Surrogate-model predictions

{"compound": "ordered Hf0.5Zr0.5O2", "space_group": "Pc", "system": "Re-for-Hf substitution adjacent to an Ag-for-Zr substitution (ReHf–AgZr), ordered arrangement of the alloy atoms", "method": "ML-estimated hybrid DFT (HSE06)", "remark": "shallow levels aren't counted", "transition level above valence band (-3/-4) [eV]": 4.96}